Surrogate-model predictions

| compound | theory | remark | result |
|---|---|---|---|
| NiSi(210) with a CoAl(110) overlayer | ML-estimated r2SCAN+rVV10 | this method has passed no lab check, and failed one on pairs that react | reversible work per unit area to separate the interface into two free surfaces 3.51 J m⁻² |
| BaO-terminated BaTiO3(001) with a Cu(111) overlayer | ML-estimated r2SCAN+rVV10 | this method failed a lab check: a work of adhesion's change between two substrates | reversible work per unit area to separate the interface into two free surfaces 0.71 J m⁻² |
| film of monoclinic Zn3Mo2O9(101) on cubic CaO(100) | ML-estimated r2SCAN+rVV10 | - | work per unit area to separate the interface into two free surfaces 0.71 J m⁻² |
| film of cubic YSb(100) on tetragonal FePt(001) | ML-estimated r2SCAN+rVV10 | - | work per unit area to separate the interface into two free surfaces 2.71 J m⁻² |
| Fm-3m Ca(110) on Im-3m V(100) | ML-estimated r2SCAN+rVV10 | - | work per unit area to separate the interface into two free surfaces 1.67 J m⁻² |
| Fm-3m Cu(110) on P-3m1 Mg3Nb6O11(01-12) | ML-estimated r2SCAN+rVV10 | this method failed a lab check: work of separation | work per unit area to separate the interface into two free surfaces 1.72 J m⁻² |
| Sr-terminated SrMoO3(001) with a Bi(0001) overlayer | ML-estimated r2SCAN+rVV10 | this method has passed no lab check, and failed one on pairs that react | reversible work per unit area to separate the interface into two free surfaces 0.71 J m⁻² |
| film of orthorhombic Y3Ge4(001) on hexagonal WC(10-11) | ML-estimated r2SCAN+rVV10 | - | work per unit area to separate the interface into two free surfaces 3.41 J m⁻² |